Throughout this document, values are a machine-learned model's estimates of what the named functional would produce, not calculations or measurements. Some random noise has been added.

The surrogate r2SCAN data give the interface segregation energy (referenced to the dopant inside the semiconductor, negative if the best interface site attracts it) for Nb at an interstitial site at the Si(001) face beneath a layer of alpha-FeSi2 (remark: an idealized interface) as -1.93 eV.
The predicted segregation energy (minimum dopant energy over interface sites minus its energy within the semiconductor) for an interstitial S atom sitting between the Au2Ga film and the Si(001) surface (remark: an idealized interface), using surrogate r2SCAN, is -1.85 eV.
Property: solute segregation energy (energy with the dopant at its preferred interface site less that with it in the semiconductor); system: interstitial Ta where Mo3Ga meets Si(111) (remark: an idealized interface); surrogate r2SCAN value: -3.0 eV.
What does surrogate r2SCAN give for the solute segregation energy (energy with the dopant at its preferred interface site less that with it in the semiconductor) of an interstitial Fe atom at the interface of Si(001) with an overlayer of TiSb (remark: an idealized interface)? -2.1 eV.
What does surrogate r2SCAN give for the interface segregation energy (lowest-energy interface site minus semiconductor bulk site) of the Sn_Si substitutional defect at the interface that Si(110) forms with CuTe (relaxed from COD 1526237) (remark: an idealized interface)? 0.1 eV.
[surrogate r2SCAN] The bulk-to-interface transfer energy (dopant energy at the best interface site minus that in the semiconductor) for one N atom in an interstitial position at the junction of BaGe6 (relaxed from COD 4341768) and Si(110) (remark: an idealized interface) is about -1.95 eV.
